Surrogate-model predictions

monoclinic HfO2, vacancy of Hf next to interstitial Cu
functional: ML-HSE06
remark: shallow levels aren't counted
E(+1/-1) − E_VBM: 1.42 eV

BAs, H(i), q = +1, zinc-blende
functional: ML-HSE06
energy barrier for diffusion (excluding formation): 0.66 eV